Estimated by a model fitted to DFT

| Compound | Symmetry | Case | Functional | Remark | Result |
|---|---|---|---|---|---|
| GaN (gallium nitride) | - | Te_N-Fe_Ga associate | estimated HSE06 | - | pair binding energy (Fe_Ga^0 + Te_N^+ → (Fe_Ga–Te_N)^+, energy released on pairing) 0.32 eV |
| HfSiO4 | I41/amd | Mn on Hf's site next to Y on Si's site | ML-predicted HSE06 | shallow levels aren't counted | ε(4-/3-) − E_v 7.21 eV |
| alpha-alumina | R-3c, rhombohedral | H_i-P_Al associate | ML-predicted HSE06 | - | pair binding energy (P_Al^2- + H_i^- → (P_Al–H_i)^3-, energy released on pairing) 1.25 eV |
| GaSb (gallium antimonide) | - | Sb_Ga-C_Sb associate | surrogate HSE06 | shallow levels aren't counted | ε(0/+) − E_v 0.43 eV |
| polar orthorhombic hafnium oxide | Pca21, orthorhombic | F_O-Ba_Hf associate | surrogate HSE06 | shallow levels aren't counted | ε(3-/-) − E_v 5.58 eV |
| zinc-blende AlAs | F-43m | Br on As's site next to interstitial C | ML-estimated HSE06 | - | pair binding energy (Br_As^2+ + C_i^0 → (Br_As–C_i)^2+, energy released on pairing) 0.59 eV |
| ZnO (zinc oxide) | - | Fe_i diffusion, singly positive | ML-estimated HSE06 | - | migration barrier 0.48 eV |
| cubic boron arsenide | - | V_As-Te_As associate | estimated HSE06 | shallow levels aren't counted | ε(+/2+) − E_v 0.25 eV |
| monoclinic zirconia | P21/c, monoclinic | Cu_i-Ge_Zr associate | estimated HSE06 | shallow levels aren't counted | ε(2+/3+) − E_v 0.46 eV |
| In2O3 (indium oxide) | Ia-3, cubic | W_i diffusion, bixbyite, net charge +6 | ML-predicted r2SCAN | - | migration barrier 1.78 eV |
| zircon (ZrSiO4) | - | V_Zr-Re_Si associate | surrogate HSE06 | shallow levels aren't counted | ε(2-/-) − E_v 3.43 eV |
| 4H-silicon carbide | P63mc, hexagonal | Se_C-B_C associate | estimated HSE06 | - | pair binding energy (neutral defects, energy released on pairing) 2.63 eV |
| hexagonal La2O3 | P-3m1 | Ti on La's site next to interstitial Be | ML-HSE06 | - | pair binding energy (neutral defects, energy released on pairing) 0.55 eV |
| InGaZnO4 | P2/m | Be on Ga's site next to Si on In's site, an ordered alloy | estimated HSE06 | - | pair binding energy (Be_Ga^+ + Si_In^+ → (Be_Ga–Si_In)^2+, energy released on pairing) 0.15 eV |
| rutile tin dioxide | - | Te_O-As_O associate | estimated HSE06 | shallow levels aren't counted | ε(3+/5+) − E_v 0.9 eV |
| h-boron nitride | P63/mmc, hexagonal | V_N-Ga_B associate | ML-estimated HSE06 | - | pair binding energy (neutral defects, energy released on pairing) 3.39 eV |
| monoclinic gallium oxide | - | Br_O-Be_Ga associate | ML-predicted HSE06 | - | pair binding energy (Fermi level at the conduction band minimum, energy released on pairing) 1.35 eV |
| MgO (magnesium oxide) | - | V_Mg-mediated Sn_Mg diffusion, doubly negative | estimated HSE06 | - | migration barrier 2.37 eV |
| cubic scandium oxide | Ia-3, cubic | Li_i-Nb_Sc associate | estimated HSE06 | - | pair binding energy (Nb_Sc^- + Li_i^+ → (Nb_Sc–Li_i)^0, energy released on pairing) 0.65 eV |
| HfZrO4 | Pc | Li on Hf's site next to a vacancy of Hf, an ordered alloy | ML-HSE06 | - | pair binding energy (Li_Hf^3- + V_Hf^0 → (Li_Hf–V_Hf)^3-, energy released on pairing) 1.1 eV |
| anatase titanium dioxide | - | K_i-Sc_Ti associate | ML-HSE06 | - | pair binding energy (neutral defects, energy released on pairing) 2.99 eV |
| ZnTe | F-43m | Ti migration by the interstitial mechanism, zinc-blende, charge +4 | estimated r2SCAN | - | migration barrier 1.42 eV |
| antiferrodistortive strontium titanate | - | Sr_i-Ca_Sr associate | estimated HSE06 | - | pair binding energy (neutral defects, energy released on pairing) 0.09 eV |
| α-quartz silica | - | Sr_Si-Sc_Si associate | ML-estimated HSE06 | - | pair binding energy (neutral defects, energy released on pairing) 2.09 eV |
| GaAs (gallium arsenide) | - | V_As-Mn_Ga associate | estimated HSE06 | - | pair binding energy (Mn_Ga^- + V_As^+ → (Mn_Ga–V_As)^0, energy released on pairing) 0.93 eV |
| rhombohedral perovskite lanthanum aluminate | - | Zr_La-Ca_La associate | estimated HSE06 | - | pair binding energy (Fermi level at the valence band maximum, energy released on pairing) 0.16 eV |
| cubic diamond (carbon) | - | O_i-Ga_C associate | estimated HSE06 | shallow levels aren't counted | ε(-/0) − E_v 2.07 eV |
| CaF2 (calcium fluoride) | Fm-3m, cubic | Br_i diffusion, fluorite-type, singly positive | ML-predicted r2SCAN | - | migration barrier 1 eV |
| ZnSe (zinc selenide) | - | V_Zn-Cu_Zn associate | ML-HSE06 | shallow levels aren't counted | ε(2-/-) − E_v 0.89 eV |
| wurtzite BeO | P63mc | Lu on Be's site next to Nb on Be's site | ML-estimated HSE06 | shallow levels aren't counted | ε(3-/2-) − E_v 9.39 eV |
| TaN (tantalum nitride) | P-6m2, hexagonal | V_N-mediated Co_N diffusion, WC-type | ML-estimated r2SCAN | - | migration barrier 4.78 eV |
| InP (indium phosphide) | - | O_i diffusion, doubly negative | ML-predicted r2SCAN | - | migration barrier 1.79 eV |